Task: estimate the ML-hybrid DFT (HSE06) result for amorphous Si₉Te₁₁Se₈₀ (remark: a learned potential made the glass).
Answer: predicted E_gap (excl. tail states) 2.06 eV

Q: What does ML-hybrid DFT (HSE06) give for amorphous Ga55Ti38Sc7 oxynitride with 26% N (remark: a learned potential made the glass)?
A: The predicted gap with tail states is 3.33 eV.

Q: What does ML-hybrid DFT (HSE06) give for amorphous Si₀.₆₆Sr₀.₂₆Ti₀.₀₈O₁.₅₆₃N₀.₁₁₈ (remark: a learned potential made the glass)?
A: The predicted gap with tail states is 4.07 eV.

Q: What does ML-hybrid DFT (HSE06) give for amorphous As41Sc30Y23Ta6 oxide (remark: a learned potential made the glass)?
A: The predicted gap with tail states is 4.95 eV.

Task: estimate the ML-DFT (r2SCAN) result for amorphous 68.7SiO₂·20.5Al₂O₃·10.8MgO (remark: a learned potential made the glass).
Answer: predicted gap with tail states 4.55 eV

Q: What does ML-hybrid DFT (HSE06) give for amorphous Si58Al34Y8 oxynitride with 29% N (remark: a learned potential made the glass)?
A: The predicted gap with tail states is 4.57 eV.

Q: What does ML-DFT (r2SCAN) give for amorphous 56Al₂O₃·27.5Ta₂O₅·16.5SiO₂ (remark: a learned potential made the glass)?
A: The predicted gap with tail states is 3.87 eV.

Q: What does ML-DFT (r2SCAN) give for amorphous Sr₀.₇₄Si₀.₂₆O₀.₆₃N₀.₄₂ (remark: a learned potential made the glass)?
A: The predicted gap with tail states is 1.95 eV.

Q: What does ML-hybrid DFT (HSE06) give for amorphous Ge₂₇Sb₁₅Te₁₃Se₄₅ (remark: a learned potential made the glass)?
A: The predicted E_gap (excl. tail states) is 1.74 eV.

Task: estimate the ML-r²SCAN+D3 result for amorphous Ge₁₇Si₈Sb₁₄Te₄₅Se₁₆ (remark: a learned potential made the glass).
Answer: predicted E_gap (excl. tail states) 1.19 eV

Task: estimate the ML-hybrid DFT (HSE06) result for amorphous 69.3SiO₂·16.3La₂O₃·14.4Al₂O₃ (remark: a learned potential made the glass).
Answer: predicted gap with tail states 5.70 eV

Task: estimate the ML-hybrid DFT (HSE06) result for amorphous 67SiO₂·33MgO (remark: a learned potential made the glass).
Answer: predicted gap with tail states 5.51 eV

Q: What does ML-r²SCAN+D3 give for amorphous Ge₂₅S₇₅ (remark: a learned potential made the glass)?
A: The predicted E_gap (excl. tail states) is 2.45 eV.

Task: estimate the ML-DFT (r2SCAN) result for amorphous 32.5Al₂O₃·55.6MgO·11.9SiO₂ (remark: a learned potential made the glass).
Answer: predicted gap with tail states 3.83 eV

Q: What does ML-DFT (r2SCAN) give for amorphous 61.1SiO₂·27.8La₂O₃·11.1Al₂O₃ (remark: a learned potential made the glass)?
A: The predicted gap with tail states is 4.50 eV.

Q: What does ML-DFT (r2SCAN) give for non-crystalline Si33.5La3.4Sc1.1O37.7N24.1 (remark: a learned potential made the glass)?
A: The predicted gap with tail states is 3.22 eV.